# Estimates from a network trained on simulations for real and hypothetical materials

When Ti4Be3Si (R-3m) is calculated with ML-r2SCAN, the lightness (L*) is 77.4. When triclinic AlClO4W (P-1) (T = 300 K) is calculated with ML-r2SCAN, the Cv-weighted anharmonic phonon linewidth as % of frequency is 2.28. We ran ML-r2SCAN shifted to the HSE06 gap+SOC on tetragonal Au2BaS4Si (P422) and found that its E_onset (direct absorption, α = 10/μm) is 3.41 eV. When Mn2SiO4 (P-421m) is calculated with ML-r2SCAN, the elastic modulus c12 is 99 GPa. When Tl2CuVSe4 (Pmn21) is calculated with ML-r2SCAN+SOC, the conduction-band spin-splitting coefficient α is 0.2067 eV Å. We ran ML-r2SCAN+U on tetragonal Cr6F14OSe (P4/mnc) and found that its energy offset ΔE to the next same-spin valence band is 0.011 eV. When tetragonal Ba2In2Mg3N6OSc5(101) surface (I4_1/amd) is calculated with ML-r2SCAN, the directionally averaged tensile surface stress is 1.27 N/m. We ran ML-r2SCAN+rVV10 on monoclinic arsenic(III) sulfide (C2/m) and found that its F_vib including zero-point energy at 298 K is -15 meV per atom.